Rough figures, taken from calculations and perturbed at random

{"compound": "monoclinic HfO2", "space_group": "P21/c", "system": "S on O's site next to a vacancy of O", "method": "approximate HSE06", "remark": "S_O–v_O(+6) is lower with its parts further apart; S_O–v_O(+6) has rearranged away from the named sites; S_O–v_O(+6) may not be converged; the host may rearrange around S_O–v_O(+6); a level of S_O–v_O may be missing", "(6+/4+) thermodynamic transition level above the valence band edge [eV]": 0.39}
{"compound": "hexagonal GaN", "system": "Ca_{Ga}-Mg_{Ga}", "method": "approximate HSE06", "remark": "the host may rearrange around Ca_Ga–Mg_Ga(+1)", "(+/0) thermodynamic transition level above the valence band edge [eV]": 0.52}